A fitted model's guesses (not calculations).

1. Ag₂SiSe₃ in Imm2, Sb_{Si} defect: ML-DFT-HSE06 (remark: further charges may be stable) charge-state transition level (1+/0) referenced to the VBM 0.18 eV
2. P63/mmc Zr(0001) on Fm-3m CaF2(111): ML-r²SCAN+rVV10 with HSE06 band edges (remark: this method failed a lab check) electron barrier height 2.27 eV
3. elemental tin in R3̄m, isolated Cu solute atom: ML-r²SCAN+rVV10 solution energy relative to the elemental solute 1.22 eV
4. ZnGa2P2S in Pca21, carriers: holes: ML-HSE06 with spin-orbit coupling where it matters, averaged at 300 K average effective mass of holes with the HSE06 hybrid functional 0.53 m_0
5. amorphous Te72Hf15H13 oxynitride with 12% N: ML-r²SCAN+rVV10 (remark: a learned potential made the glass) formation energy per atom -1.45 eV/atom
6. GdRbO₃ in Pmc2₁: ML-DFT-HSE06 estimated electronic band gap 4.54 eV
7. P63/mmc Mg(10-11) on Fd-3m C(110), fit 3: ML-r²SCAN+rVV10 (remark: this method failed a lab check) work of separation W_sep 3.12 J/m^2
8. Au with Cl in solid solution (750 K): ML-DFT-r2SCAN ΔG_seg at grain boundaries -0.51 eV
9. Ca2N on AlGaAs2(110): ML-r²SCAN with HSE06 band edges (remark: this method failed a lab check) electron barrier height 0.80 eV
10. sillenite Bi₁₂GeO₂₀, Hᵢ defect, under the most favorable growth conditions for the defect: ML-r²SCAN with HSE06 band edges (remark: further charges may be stable) formation energy with the Fermi level at midgap 0.28 eV
11. GaFe₃Cu₂O₈ in Pm, oxygen vacancy hopping, ion charge: -2, path: the easiest: ML-r²SCAN on a learned potential's paths E_m 0.83 eV
12. Na₂InGaH₁₆N₈ in P2₁/c: ML-r²SCAN and r²SCAN+rVV10 static dielectric constant ε_0 5.28
13. amorphous Se31Y5Zn64: ML-DFT-r2SCAN (remark: a learned potential made the glass) static k value 15.5
14. VUBr₆ in R3̄: ML-r²SCAN+U effective mass of electrons 8.9 m_0
15. In₀.₁₂₅Ga₀.₈₇₅As₀.₅P₀.₅/AlGaAs (Al fraction 0.125), coherently strained to (001)-oriented InP: ML-HSE06 + spin-orbit coupling (remark: this method failed a lab check) valence-band offset (In₀.₁₂₅Ga₀.₈₇₅As₀.₅P₀.₅ minus Al₀.₁₂₅Ga₀.₈₇₅As) -0.06 eV
16. BeTe(110) with an ErSi overlayer: ML-DFT-r2SCAN interface energy -0.34 J/m^2